Q: What does ML-r2SCAN give for Ca2Rh5Sn4 in Fmmm?
A: The shear modulus μ is 40.8 GPa.

Q: What does ML-r2SCAN+rVV10 give for Ba6Te5O in C2/m?
A: The conduction-band effective mass is 0.45 m0.